Within ML-r²SCAN+rVV10, Pb(111) bonded to Ru-terminated RuSi(111) (caesium chloride type) (remark: this method failed a lab check) is found to have an interfacial work of separation of 1.70 J/m2.

Within ML-r²SCAN+rVV10, Mg₃Ga₅Sn₂Au₂ (space group Cmcm, orthorhombic) is found to have a K0 of 70 GPa.

the rhombohedral LaSb₅O₁₂(10-14)/rhombohedral Sb₂Te₃(0001) heterojunction was studied in ML-r²SCAN+rVV10 with HSE06 band edges, where its ΔEv (LaSb₅O₁₂ relative to Sb₂Te₃) equals -2.52 eV.

Within ML-r²SCAN, K₂Rb₂Hf₃Pa₂Pd₂O₁₇ (space group P-1, triclinic) is found to have a shear modulus of 55 GPa.